Estimates for ideal, clean interfaces

According to estimated r²SCAN+rVV10, orthorhombic ZrGe(110) on a cubic LaNi2(100) substrate has a W_sep of 2.72 J/m^2.

According to estimated r²SCAN+rVV10, cubic Mo(110) on a cubic SrTiO3(100) substrate (remark: this method failed a lab check: work of separation) has a W_sep of 2.17 J/m^2.

At the estimated r²SCAN+rVV10 level, hexagonal Nb4AlC3(0001) on a cubic BaSe(100) substrate (remark: this method failed a lab check: work of separation) shows a W_sep of 1.17 J/m^2.

At the estimated r²SCAN+rVV10 level, orthorhombic YCuS2(100) on an orthorhombic Cu2HgSiS4(010) substrate shows a W_sep of 0.71 J/m^2.

According to estimated r²SCAN+rVV10, cubic CoSi2(110) on a tetragonal Pt3Ge(211) substrate has a W_sep of 3.69 J/m^2.

At the estimated r²SCAN+rVV10 level, hexagonal Cd(10-11) on a cubic YbHg(100) substrate shows a W_sep of 1.92 J/m^2.

According to estimated r²SCAN+rVV10, cubic ZrW2(110) on a hexagonal Hf5Ge3(10-10) substrate has a W_sep of 5.95 J/m^2.

At the estimated r²SCAN+rVV10 level, monoclinic Ir4Si5(100) on a cubic Sc3InN(111) substrate shows a W_sep of 3.28 J/m^2.